Machine-learning estimates, not calculations

When C2/m TiO(001) on P63/mmc Re(10-10) is calculated with ML-predicted r2SCAN+rVV10, the ideal work of separation is 3.6 J m-2.